At the ML-r²SCAN level, RuSc [Pm-3m] shows an elastic constant (C11) of 263 GPa.

At the ML-r²SCAN level, ordered Mg1.5Zn3.5Ga [R-3m] shows an elastic constant (C11) of 102 GPa.

According to ML-r²SCAN, ordered BSe0.9375S0.0625 [Cm] has an elastic constant (C11) of 185 GPa.

At the ML-r²SCAN level, Al16Pt7Zr6 [Fm-3m] shows an elastic constant (C11) of 259 GPa.

According to ML-r²SCAN, AlPtRuO6 [P312] has an elastic constant (C11) of 410 GPa.

At the ML-r²SCAN level, TaLaSr2N4 [Pmn21] shows an elastic constant (C11) of 138 GPa.

According to ML-r²SCAN, PtHfSr2O6 [P21/c] has an elastic constant (C11) of 276 GPa.

At the ML-r²SCAN level, Cu3La2Ge [Cm] shows an elastic constant (C11) of 105 GPa.

According to ML-r²SCAN, Ga2ScCa5 [I4/mcm] has an elastic constant (C11) of 53 GPa.

According to ML-r²SCAN, MnPd7 [Fm-3m] has an elastic constant (C11) of 219 GPa.

At the ML-r²SCAN level, Sn23Ni6Ba7 [P-3m1] shows an elastic constant (C11) of 91 GPa.

At the ML-r²SCAN level, Ca2CuNiSb2 [Pmmm] shows an elastic constant (C11) of 124 GPa.

At the ML-r²SCAN+rVV10 level, InSb2Te4 [R-3m] shows an elastic constant (C11) of 62 GPa.

According to ML-r²SCAN, ZnTiZr2N [P4/mmm] has an elastic constant (C11) of 283 GPa.

According to ML-r²SCAN, Ir5GaBa5 [P-6m2] has an elastic constant (C11) of 105 GPa.

According to ML-r²SCAN, MnNb [Cm] has an elastic constant (C11) of 211 GPa.

At the ML-r²SCAN level, SrMgMnS3 [Cmcm] shows an elastic constant (C11) of 108 GPa.

According to ML-r²SCAN, Au5AgCaSi2 [P4/mmm] has an elastic constant (C11) of 145 GPa.

At the ML-r²SCAN level, Ni19Si12 [C2] shows an elastic constant (C11) of 320 GPa.

At the ML-r²SCAN level, Mg2TiNbN4 [P2/m] shows an elastic constant (C11) of 468 GPa.

At the ML-r²SCAN level, Sr3La3Al5O15 [P63mc] shows an elastic constant (C11) of 223 GPa.

According to ML-r²SCAN, Ga2PdNiLa [P4/nmm] has an elastic constant (C11) of 152 GPa.

At the ML-r²SCAN+rVV10 level, ZnBa2P2 [Ibam] shows an elastic constant (C11) of 78 GPa.

According to ML-r²SCAN, AlPd4Mg2Y [R-3m] has an elastic constant (C11) of 161 GPa.